{"compound": "KEuF4", "space_group": "P21/c", "method": "ML-r2SCAN+D4", "maximum magnetic moment on an individual atom [μ_B]": 5.9}